Compound, Symmetry, Functional, Remark, Result
(110)-oriented cubic cesium bromide surface, Fm3̄m, ML-DFT (r2SCAN), -, E_surf 0.13 J m⁻²
crystalline Mo3Zr on amorphous Al2O3, -, ML-DFT (r2SCAN), a learned potential made the glass, ideal work of separation with unrelaxed surfaces 2.98 J m⁻²
tetragonal Ge₂As, P4/nmm, ML-DFT (r2SCAN), without LO-TO splitting, maximum zone-center phonon frequency (no LO-TO splitting) 249 cm^-1
rhombohedral TiTa₃C₂N₂, R3̄m, ML-DFT (r2SCAN), -, estimated Eg 0.00 eV